Estimates for ideal, clean interfaces

surrogate r2SCAN+rVV10 predicts that cubic PdCu$_3$(100) on orthorhombic thorium diselenide (101) (remark: this method failed a lab check: work of separation) has an ideal work of separation (W$_{sep}$) of 1.6 J m⁻².

surrogate r2SCAN+rVV10 gives cubic chromium(110) on orthorhombic tetraindium tritelluride (010) (remark: this method failed a lab check: work of separation) an ideal work of separation (W$_{sep}$) of 1.5 J m⁻².